{"compound": "Cmcm FeAl6(111) on P63/mmc Li3As(0001)", "method": "ML-r2SCAN+rVV10 with HSE06 band edges", "remark": "this method failed a lab check", "p-type SBH [eV]": 0.99}
{"compound": "YBrO₃", "space_group": "#62", "system": "T/K = 300", "method": "ML-r2SCAN+U", "isochoric volumetric heat capacity [MJ/(m³ K)]": 2.37}
{"compound": "AlIrCoMn", "space_group": "#216", "method": "ML-DFT-r2SCAN", "reflectivity at 550 nm [%]": 50.0}
{"compound": "NaY(BH₄)₄ (sodium yttrium borohydride)", "space_group": "#63", "method": "ML-DFT-r2SCAN", "hole effective mass along [001] [mₑ]": 3.6}